These calculated values have been blurred a little, so none is exact.

Density functional theory with approximate r²SCAN (VASP, unrelaxed) puts the E_seg (bulk → site) for the phosphorus impurity occupying germanium site 3 in plane 5, surrounded by 2 Ge and 2 Si, at an amorphous Ti₀.₅₀(Si,Ge)0.50 contact on Si₀.₅Ge₀.₅ (sample 22) at -0.1 eV.
According to approximate HSE06 + spin-orbit coupling, the E_seg (bulk → site) for substitutional Sb on Si site 1 of plane 2, with 4 Si nearest neighbors, in sample 14 of an amorphous Ti₀.₅₀Si₀.₅₀ contact to Si equals about -0.46 eV.
Our approximate r²SCAN (VASP, relaxed) estimate of the E_seg (bulk → site) for In in a void of the film (site 1, with 4 Ge and 3 Si as neighbours) at a contact of amorphous Ti0.33(Si,Ge)0.67 on Si0.5Ge0.5, sample 1 is about -0.65 eV.
The approximate HSE06 + spin-orbit coupling result for the E_seg (bulk → site) of a substitutional selenium impurity at the a-Ti₀.₅₀(Si,Ge)0.50-on-Si₀.₅Ge₀.₅ contact (sample 13, atomic plane 4, Si site 2, first shell of 2 Ge and 2 Si) is -1.29 eV.
Estimated E_seg (bulk → site) for a substitutional indium impurity at the a-Ni₀.₅₀(Si,Ge)0.50-on-Si₀.₅Ge₀.₅ contact (sample 1, atomic plane 2, Si site 2, first shell of 2 Ge and 2 Si) (approximate r²SCAN (VASP, relaxed, k points: 4, spin orbit: False)): -0.24 eV.
The approximate r²SCAN (VASP, relaxed, cutoff ev: 400) value of the E_seg (bulk → site) for the C dopant occupying Si site 6 in the film of an a-Ti₀.₅₀(Si,Ge)0.50-on-Si₀.₅Ge₀.₅ contact (coordination 4 Ti + 1 Ge + 1 Si, sample 12) is -0.7 eV.
This section concerns a-Ti₀.₅₀Si₀.₅₀/Si contact sample #15 with Si-site In in the film (site #4, neighbors 6 × Ti, 2 × Si), whose E_seg (bulk → site) in approximate r²SCAN (Ansatz, on VASP's structure) is -1.34 eV.
When substitutional Sn on Si site 1 of plane 5, with 4 Si nearest neighbors, in sample 2 of an amorphous Mo₀.₃₃Si₀.₆₇ contact to Si is treated with approximate HSE06 + spin-orbit coupling, the E_seg (bulk → site) is about 0.02 eV.
Note that the approximate r²SCAN (VASP, relaxed) E_seg (bulk → site) for substitutional As on Si site 1 of plane 2, with 4 Si nearest neighbors, in sample 2 of an amorphous Co₀.₅₀Si₀.₅₀ contact to Si is -1.01 eV.
